Predictions of a model fitted to DFT for real and hypothetical materials (not calculations)

At the ML model of the study of a defect (r2SCAN, against HSE06's band edges, with one trapped carrier's self-interaction removed) level, N incorporated on the O sublattice (N_{O}) in trigonal CaCs6O8TeV2 (P-3m1, No. 164) (remark: further charges may be stable) shows a mid-gap defect formation energy in the most favourable chemical-potential limit of 1.13 eV.